Machine-learning estimates, not calculations

Q: What does ML-DFT-HSE06 give for a lanthanum substitutional on hafnium complexed with a lutetium substitutional on hafnium in o-hafnium oxide (No. 29) (remark: shallow levels aren't counted)?
A: The (0/2−) level relative to the valence band maximum is 1.09 eV.